Estimates from a network trained on simulations for known or invented materials (not first-principles results):

formula  theory  remark  result
junction between AlAs1−xSbx (x = 0.5) and AlSb grown on GaSb(001)  ML-HSE06 + spin-orbit coupling  this method failed a lab check  conduction band discontinuity ΔE_c (positive if higher in AlSb) 0.36 eV
junction between InAs1−xSbx (x = 0.0625) and Al0.375Ga0.625As0.0625Sb0.9375 grown on AlP0.0625Sb0.9375(001)  ML-HSE06 + spin-orbit coupling  this method failed a lab check  conduction band discontinuity ΔE_c (positive if higher in Al0.375Ga0.625As0.0625Sb0.9375) 1.16 eV